Rough figures, taken from calculations and perturbed at random.

Approximate r²SCAN | O incorporated on As or P sites at the In0.5Ga0.5P/GaAs(001) heterojunction interface (0.78×10¹⁴ per cm²) | segregation energy (from the interior of GaAs) | -0.5 eV
Applied to Sc incorporated on Ga or In sites at the In0.25Ga0.75As/GaAs(001) heterojunction interface (0.78×10¹⁴ per cm²), approximate r²SCAN gives the segregation energy (from the interior of GaAs) as about -0.3 eV.
For the segregation energy (from the interior of Si0.5Ge0.5) of interstitial lithium at the interface of Si0.5Ge0.5 grown on (001)-oriented germanium (0.78×10¹⁴ per cm²) (remark: the alloy is an ordered stand-in), approximate r²SCAN yields 0.1 eV.
System: Mg incorporated on Al or Ga sites at the Al0.25Ga0.75N/GaN(0001) heterojunction interface (2.85×10¹⁴ per cm²); functional: approximate HSE; segregation energy (from the interior of GaN): about -0.08 eV.
The value we adopt for the approximate r²SCAN segregation energy (from the interior of GaN) of the fluorine interstitial at the interface between AlN and the GaN(0001) substrate (2.85×10¹⁴ per cm²) is about -0.47 eV.
The entry for the Bi-on-As substitutional defect at the interface of Al0.25Ga0.75As on (001)-oriented GaAs (1.56×10¹⁴ per cm²) records the approximate r²SCAN segregation energy (from the interior of Al0.25Ga0.75As) as -0.09 eV.
Method: approximate HSE; property: segregation energy (from the interior of InP); structure: B in place of Al or In at the interface of In0.5Al0.5As on InP(001) (1.43×10¹⁴ per cm²); value: -0.05 eV.
Turning to the As-on-N substitutional defect at the interface of In0.25Ga0.75N on (0001)-oriented GaN (0.71×10¹⁴ per cm²), the approximate r²SCAN segregation energy (from the interior of GaN) amounts to -0.58 eV.
